Estimates, from a fitted model

# ML-estimated E_g [eV]
Ba5Al4Te4O7: 3.07
W3.92S0.08O11: 2.69
RbSe: 1.89
Sb1.97Ni0.03S3: 1.65
Bi2O0.34S2.66: 0.94
H5CuC6Cl2: 2.48
Cd3Cl2N4C2: 3.81
V3ZrO8: 1.23